Within ML-r2SCAN+rVV10, TiN(001) on Ta2B(101) (CuAl2 structure) (remark: this method failed a lab check) is found to have an ideal work of separation (W$_{sep}$) of 3.0 J m-2. Ca$_{2}$TiO(VO$_{4}$)$_{2}$ (Cc) was studied in ML-DFT (r2SCAN), where its high-frequency dielectric constant equals 4.7. Within ML-DFT (r2SCAN), LiZr$_{3}$Bi$_{2}$P (P4/mmm) is found to have a shear elastic modulus of 37 GPa. Vacancy-mediated cadmium self-diffusion in ordered Hg$_{0.4}$Cd$_{0.6}$Se$_{0.2}$S$_{0.8}$ (I$\bar{4}$m2) (ion charge: 2, path: the easiest) was studied in ML-r2SCAN+rVV10 on a learned potential's paths, where its activation barrier for hopping equals 0.8 eV.